{"formula": "triclinic Co1 Ge1 O5", "sg": "P1, no. 1", "xc": "ML-r²SCAN+U+rVV10", "mh [m0]": 10.2}
{"formula": "Ba2MgH6", "sg": "P-3m1", "xc": "ML-r2SCAN", "mh [m0]": 0.90}
{"formula": "CsSmP4O12", "sg": "P21/c", "xc": "ML-r2SCAN", "mh [m0]": 23.7}
{"formula": "monoclinic Al8 S3 Te12", "sg": "C2/c, no. 15", "xc": "ML-r²SCAN+rVV10", "mh [m0]": 1.60}
{"formula": "triclinic As2 Ba1 S4", "sg": "P1, no. 1", "xc": "ML-HSE06 with spin-orbit coupling where it matters, averaged at 300 K, over all directions", "direction-averaged hole mass from HSE06 [m0]": 1.66}
{"formula": "rhombohedral O24 P6 Sb3 Sn1", "sg": "R3, no. 146", "xc": "ML-r2SCAN", "mh [m0]": 9.5}
{"formula": "Cs2RbUCl6", "sg": "R3", "xc": "ML-r²SCAN+rVV10", "mh [m0]": 44}
{"formula": "triclinic C11H9F2N5OS", "sg": "P-1, no. 2", "xc": "ML-r²SCAN+rVV10", "mh [m0]": 9.2}
{"formula": "orthorhombic Cd3 Hg2 S4 Se1", "sg": "Imm2, no. 44", "xc": "ML-r2SCAN", "mh [m0]": 0.77}
{"formula": "C4H16Cl4FeN6", "sg": "C2/c", "xc": "ML-r²SCAN+rVV10", "mh [m0]": 25.1}
{"formula": "rhombohedral F6 I1 K1", "sg": "R-3m, no. 166", "xc": "ML-r2SCAN", "mh [m0]": 4.3}
{"formula": "orthorhombic La1 Mn2 O8 Si1 Zn1", "sg": "F222, no. 22", "xc": "ML-r²SCAN+U", "mh [m0]": 4.4}
{"formula": "Ga2PoTe2", "sg": "Immm", "xc": "ML-r²SCAN+rVV10", "mh [m0]": 0.37}
{"formula": "monoclinic TlRbO2 (thallium rubidium oxide)", "sg": "C2/c, no. 15", "xc": "ML-r²SCAN+rVV10", "mh [m0]": 3.6}
{"formula": "tetragonal Rb2TiTe5 (rubidium titanium telluride)", "sg": "I4/mcm, no. 140", "xc": "ML-r²SCAN+rVV10", "mh [m0]": 0.65}
{"formula": "RbPN2", "sg": "I-42d", "xc": "ML-r²SCAN+rVV10", "mh [m0]": 1.39}
{"formula": "monoclinic Sr6CuNb2O12 (strontium copper niobium oxide)", "sg": "C2/m, no. 12", "xc": "ML-r2SCAN", "mh [m0]": 4.8}
{"formula": "rhombohedral La6 Mo2 S17 Ta1 Y2", "sg": "R3m, no. 160", "xc": "ML-r²SCAN+rVV10", "mh [m0]": 4.8}
{"formula": "orthorhombic C8H12B2N4O5", "sg": "P2_12_12, no. 18", "xc": "ML-r²SCAN+rVV10", "mh [m0]": 6.8}
{"formula": "Tl6PoO6", "sg": "R-3", "xc": "ML-r2SCAN", "mh [m0]": 1.93}
{"formula": "rhombohedral Ni2 O6 Po1 Th1", "sg": "R-3, no. 148", "xc": "ML-r2SCAN", "mh [m0]": 2.60}
{"formula": "trigonal ZnMnCl6 (zinc manganese chloride)", "sg": "P-31m, no. 162", "xc": "ML-r²SCAN+U+rVV10", "mh [m0]": 3.14}
{"formula": "KGdSeTe", "sg": "R3m", "xc": "ML-r²SCAN+rVV10", "mh [m0]": 0.70}
{"formula": "monoclinic C6 Cl3 Gd1 Li10 O11 P2", "sg": "C2/c, no. 15", "xc": "ML-r²SCAN+rVV10", "mh [m0]": 14.7}
{"formula": "Ag2GeS3", "sg": "Cc", "xc": "ML-HSE06 with spin-orbit coupling where it matters, averaged at 300 K, over all directions", "direction-averaged hole mass from HSE06 [m0]": 1.19}
{"formula": "monoclinic Ag2 Mg1 Se4 Si1", "sg": "Cc, no. 9", "xc": "ML-HSE06 with spin-orbit coupling where it matters, averaged at 300 K, over all directions", "direction-averaged hole mass from HSE06 [m0]": 1.02}
{"formula": "CsK3Br4", "sg": "Cmmm", "xc": "ML-r²SCAN+rVV10", "mh [m0]": 2.86}
{"formula": "monoclinic FrGaTe2 (francium gallium telluride)", "sg": "C2/c, no. 15", "xc": "ML-r²SCAN+rVV10", "mh [m0]": 1.13}
{"formula": "monoclinic As2 Mn1 S4", "sg": "Cc, no. 9", "xc": "ML-r²SCAN+rVV10", "mh [m0]": 3.13}
{"formula": "monoclinic Np1 S5 Sb1", "sg": "C2, no. 5", "xc": "ML-r2SCAN", "mh [m0]": 2.92}
{"formula": "Ba3TiTa4O15", "sg": "Pc", "xc": "ML-r2SCAN", "mh [m0]": 3.5}
{"formula": "orthorhombic Fe4 Ge1 Li1 Na9 O13", "sg": "Imma, no. 74", "xc": "ML-r²SCAN+U", "mh [m0]": 7.1}